# ML estimates for possibly hypothetical materials (not first-principles results)

ML-r2SCAN with spin–orbit coupling predicts that SnInClF₂ (P2₁/m, No. 11) has a conduction band spin-splitting energy of 0.0 meV.

ML-r2SCAN predicts that YTaO₄ (P2₁/c, No. 14) has a vibrational Helmholtz energy A_vib at 298 K of 37 meV/atom.

ML-r2SCAN predicts that AuCr3Ta8 (R3m) has an rms band velocity at the Fermi level of 2.26 ×10⁵ m/s.

ML-r2SCAN+U gives SrEu(CO₂)Br₂ (Cm, No. 8) a paramagnetic Curie–Weiss temperature of 1 K.